Estimated by a model fitted to DFT

| Compound | Space group | System | Theory | Result |
|---|---|---|---|---|
| zinc-blende SiC | - | P at a site normally held by Si immediately neighbouring Be on the Si sublattice | ML-estimated HSE06 | defect-pair binding energy for Be_Si(-2) + P_Si(+1) → Be_Si–P_Si(-1) 0.97 eV |
| wurtzite GaN | P63mc | Te on the N sublattice with Sn substituting for Ga as its nearest neighbour | estimated HSE06 | charge-conserving binding energy for Sn_Ga(+1) + Te_N(+1) + e⁻ → Sn_Ga–Te_N(+1) -0.72 eV |
| corundum (Al2O3) | - | complex of Ge at a site normally held by Al and one Ta atom in place of a host Al atom at nearest-neighbour separation | ML-estimated HSE06 | energy lowering upon pairing, Ge_Al(+1) + Ta_Al(0) → Ge_Al–Ta_Al(+1) 1.33 eV |
| α-quartz SiO2 | - | Mg on Si's site next to a vacancy of Si | ML-predicted HSE06 | binding energy (attraction positive) for Mg_Si(0) + v_Si(0) → Mg_Si–v_Si(0) 3.58 eV |
| HfO2 | Pca21 | Zr on Hf's site next to interstitial F | estimated HSE06 | binding energy in the neutral charge state 0 eV |
| HfZrO4 | Pc | iron atom at an interstitial site beside substitutional indium on the hafnium sublattice, an ordered alloy | estimated HSE06 | energy gain upon In_Hf(-1) + Fe_i(+2) → In_Hf–Fe_i(+1) 0.62 eV |
| diamond | - | complex of a silicon atom occupying a carbon site and tin in place of one carbon atom | estimated HSE06 | binding energy (positive if they attract) (Si_C(0) + Sn_C(0) + h⁺ → Si_C–Sn_C(+1)) -2 eV |
| wurtzite ZnO | P63mc | Y on Zn's site next to interstitial H | ML-estimated HSE06 | pair binding energy at total charge +2 -0.4 eV |